Calculated results with some random noise added

The V_O–C_Al pair in α-Al₂O₃ was studied in approximate hybrid DFT (HSE06) (remark: C_Al–v_O(-1) can rearrange into a lower defect; C_Al–v_O can rearrange into a lower defect), where its association energy for (C_Al-V_O)¹⁻ formed from C_Al¹⁻ + V_O⁰ (positive if bound) equals 2.71 eV.